Output of a DFT surrogate for real and hypothetical materials:

ML-r2SCAN+rVV10 run on tetragonal NbIr(101)/cubic Mo(100) stack finished: contact potential = 0.42 eV
ML-r²SCAN run on Ba3PtIn [P63mc] finished: bulk over shear modulus = 2.77
ML-r²SCAN run on Ce2O2(O2) [Immm] finished: hole density of states mass = 3.70 m_e
ML-r²SCAN run on Sr2Lu2Mo2SO11 [C2] finished: hydrostatic bulk modulus = 100 GPa